Source of all values: a machine-learned model estimating the named method's output, not calculations or measurements. Some random noise has been added.

For the interface segregation energy for one Li atom in an interstitial position at the interface of Pt3In (relaxed from COD 9009698) on Si(001) (remark: an idealized interface), the ML-r²SCAN value is -0.9 eV.
We report the ML-r²SCAN segregation energy (dopant energy at the best interface site minus that inside the semiconductor) for the Au/Si(110) heterointerface hosting the Ta interstitial (remark: an idealized interface) as about -2.7 eV.
The relaxed work of separation obtained with ML-r2SCAN+rVV10 for Ta2C(01-12) coated with NiAl(110), with 1.2e15 O atoms per square centimetre at the boundary (remark: this method has passed no lab check, and failed one on pairs that react) is 1.53 J/m2.
The ML-HSE functional places the attachment energy (one extra neutral interstitial joining a neutral cluster, positive if bound) for diamond cubic Si (Fd-3m) containing an extra Nb atom between lattice sites attached to a vacancy decorated with three P on adjacent substitutional sites at about 2.5 eV.
According to ML-HSE, the binding energy (positive if they attract) (between neutral defects) for a defect pair of a Fe substitutional on Hf and a C substitutional on O (FeHf–CO) in ordered Hf<sub>0.5</sub>Zr<sub>0.5</sub>O<sub>2</sub> (Pc, ordered alloy) equals 2.63 eV.
What does ML-r2SCAN+rVV10 give for the relaxed film-substrate work of separation of an interface holding 2.4e14 Zr atoms per square centimetre between Fe(110) and Al-ended LiAlO2(101) (remark: this method failed a lab check: a work of adhesion's change between two substrates)? 2.2 J/m2.
Note that the ML-HSE incremental binding energy (separate cluster and interstitial minus the combined complex, all neutral) for the complex formed when a single Mo interstitial joins a vacancy with one Sn on neighbouring lattice sites in diamond cubic Si is 2.5 eV.
Estimated neutral-pair binding energy for one Pd atom adsorbed on the sheet and substitutional As on the Te site in adjacent positions in the 1L-MoTe2 lattice (ML-HSE): 1.6 eV.
With ML-HSE, the binding energy (positive if they attract) (between neutral defects) for interstitial Co next to interstitial Ti in bixbyite In2O3 (Ia-3) is 1.36 eV.
With the ML-HSE functional, the binding energy E_b for neutral pair from neutral constituents (positive if bound) for an As-for-In substitution complexed with Ta at an interstitial site in InP works out to about 1.9 eV.
We report the ML-r²SCAN dopant segregation energy (best interface site relative to the semiconductor interior, negative if the interface is preferred) for the Zr3In/Si(001) heterointerface hosting the Te_Si substitutional defect (remark: an idealized interface) as -3.1 eV.
Using ML-HSE, we find that the neutral-pair binding energy (positive when the pair is more stable than its separate neutral parts) for a defect pair in 1L-MoS2 with the C adatom next to one Ti atom adsorbed on the sheet is 1.4 eV.
